Surrogate-model predictions

cubic Y2O3 in Ia-3, (C_O–Va_O) defect complex | surrogate DFT-HSE06 (remark: shallow levels aren't counted) | (-1/-2) charge transition level above the VBM: 5.01 eV
quartz-type GeO2, (Sc_Ge–Cl_i) defect complex | surrogate DFT-HSE06 | binding energy for (Sc_Ge–Cl_i)⁻¹ from Sc_Ge⁻¹ + Cl_i⁰ (positive if bound): 0.87 eV
4H-SiC in P63mc, Ag on Si's site next to interstitial N | ML-predicted DFT-HSE06 | binding energy for (Ag_Si–N_i)⁺¹ from Ag_Si⁰ + N_i⁺¹ (positive if bound): 1.4 eV
zinc-blende GaP, (F_P–La_Ga) defect complex | ML-predicted DFT-HSE06 (remark: shallow levels aren't counted) | (+1/0) charge transition level below the CBM: 1.24 eV
ferroelectric orthorhombic HfO2, (Cd_Hf–La_Hf) defect complex | ML-DFT-HSE06 (remark: shallow levels aren't counted) | (+1/0) charge transition level above the VBM: 0.65 eV
cubic AlAs, (Hf_Al–Be_i) defect complex | ML-estimated DFT-HSE06 | binding energy for (Hf_Al–Be_i)⁺¹ from Hf_Al⁺¹ + Be_i⁰ (positive if bound): 0.45 eV
hafnium zirconium oxide HfZrO4 in Pc, (Ag_Zr–H_i) defect complex, an ordered alloy | estimated DFT-HSE06 (remark: shallow levels aren't counted) | (-2/-4) charge transition level below the CBM: 1.06 eV
cubic BAs, (C_As–O_As) defect complex | ML-predicted DFT-HSE06 | binding energy for (C_As–O_As)⁻² from C_As⁻¹ + O_As⁻¹ (positive if bound): -0.05 eV